Rough figures, taken from calculations and perturbed at random

| compound | space group | case | functional | activation energy for migration (in all three dimensions) [eV] |
|---|---|---|---|---|
| SiC | F-43m | Co migration by the interstitial mechanism, 3C, charge +1, unpaired electrons: 2 | approximate HSE06 | 1.99 |